## junction between CaSnO3 and BaZrO3 (substrate: CaHf0.75Ge0.25O3(001))
an ML model of a dielectric-dependent hybrid with spin–orbit coupling results
remark: this method failed a lab check
conduction-band offset (BaZrO3 minus CaSnO3): 0.58 eV

## RbHf4N5 [P63mc], (11-20) surface
an ML model of the study of adsorption in HSE06+D4 (starting from r2SCAN+rVV10's structures) results
HSE06-D4 Ead of S: -2.53 eV

## monoclinic Pt2Rh3Y8 [Cc], neutral missing Y atom, Y-rich
ML-r2SCAN results
defect formation energy: 2.12 eV

## BaSiN2 [Cmce], C on N's site
ML-r2SCAN with HSE06 band edges results
remark: further charges may be stable
(+1/0) donor level above the valence band: 0.57 eV

## amorphous Ti35Zr49Ca16
ML-r2SCAN results
remark: a learned potential made the glass; the modulus is about 15% above a fully relaxed glass's
Young's modulus E: 50.4 GPa

## P-3m1 Li2CeP2(0001) on P63/mmc Nb4AlC3(0001)
ML-r2SCAN+rVV10 results
remark: this method failed a lab check
W_sep: 2.13 J/m²

## orthorhombic AuPd22Cu6Zn4Mg [Amm2]
ML-r2SCAN results
orientation-averaged linear expansion coefficient α(300 K): 13.0 ppm/°C

## monoclinic ZnNi4Fe [C2/m], (111) slab
ML-r2SCAN results
surface energy γ: 2.17 J/m²

## monoclinic Sn2Ca4Ba2S11 [P2/m]
ML-r2SCAN results
B0: 46.1 GPa

## junction between InAs and In0.5Ga0.5As0.875Sb0.125 (substrate: InAs(110))
ML-HSE06 with spin–orbit coupling results
remark: this method failed a lab check
valence-band offset (InAs minus In0.5Ga0.5As0.875Sb0.125): -0.22 eV

## cubic Cr2VTe4 [Fd-3m], (311) slab
ML-RPBE results
E_ads of HCOO (RPBE): -1.49 eV

## Ba2LaRuO6 [C2], at 300 K
ML-r2SCAN results
isotopically pure lattice thermal conductivity: 1.34 W/m-K

## β-Al0.25Ga1.75O3/β-In0.5Ga1.5O3 on β-Al1.5In0.5O3(010)
an ML model of a dielectric-dependent hybrid with spin–orbit coupling results
remark: this method failed a lab check
valence-band offset (β-Al0.25Ga1.75O3 minus β-In0.5Ga1.5O3): -0.03 eV

## Ca8NbGa3N2 [P-3m1], (01-12) surface
ML-RPBE results
E_ads of OH (RPBE): -2.09 eV

## amorphous Al2O3 with a crystalline Cr3Al overlayer, with 7 O/nm² at the interface
ML-r2SCAN results
remark: a learned potential made the glass; this method failed a lab check
effective gate work function φm,eff: 4.79 eV

## a-Na9S9Sb31Se51
ML-r2SCAN with HSE06's shift results
remark: a learned potential made the glass; this method failed a lab check
predicted Tauc gap: 1.40 eV

## hexagonal RhMgLa [P-62m]
ML-r2SCAN results
predicted band gap Eg: 0.00 eV

## a-Al14Ge13S32Te41
ML-HSE06 results
remark: a learned potential made the glass
predicted bandgap without tail states: 1.67 eV

## amorphous SiO2/HfO2 interface modified by an oxide layer of 75 at.% Pr and 25 at.% Y on a cation basis
ML-r2SCAN results
remark: a learned potential made the glass; this method failed a lab check; the HfO2 is largely crystalline
ΔVth: -0.572 V

## hexagonal Zn2CdCa2P3 [P63/mmc], (0001) slab
ML-r2SCAN+rVV10 results
E_vac − E_VBM: 4.11 eV

## a-C11Co3Ge17Si69
ML-r2SCAN results
remark: a learned potential made the glass
energy of formation from the elements: 0.24 eV/atom

## orthorhombic ordered RbAuSe0.5S0.5 [Amm2], neutral missing S atom, S-rich
ML-r2SCAN+rVV10 results
defect formation energy: 2.44 eV

## hexagonal RbAmO5Sn [P63/mmc]
ML-r2SCAN results
electron effective mass: 5.3 m0

## orthorhombic MoCr3V4O14 [Cmm2]
ML-r2SCAN+U results
remark: without LO-TO splitting
top zone-centre optical mode: 768 cm⁻¹

## GaS monolayer contacted by TiSe2
ML-r2SCAN+rVV10 results
unrelaxed work of separation W_sep: 0.25 J/m²

## orthorhombic SrYO4B [Amm2]
ML-r2SCANh results
E_form: -3.35 eV/atom

## P-4m2 AlInAs2(100) [zincblende (110)] on I-42d CuGaS2(110)
ML-r2SCAN+rVV10 with HSE06 band edges results
valence-band offset (AlInAs2 minus CuGaS2): 0.44 eV

## orthorhombic CrSr4P3O12 [Cmmm]
ML-r2SCAN+U, with PBEsol+U's ε∞ results
static k value: 12.2

## orthorhombic Co2TiSc2 [Immm]
ML-r2SCAN results
B0: 112 GPa

## amorphous HfO2 with a crystalline Au3Mo overlayer
ML-r2SCAN results
remark: a learned potential made the glass; this method failed a lab check
effective gate work function φm,eff: 4.70 eV

## tetragonal ordered Mg0.25Hg0.5Cd0.25Te [I-42m]
ML-r2SCAN results
electron effective mass: 0.074 m0

## monoclinic Zn11Ca2BaS14 [C2/m]
ML-r2SCAN results
high-frequency relative permittivity: 5.37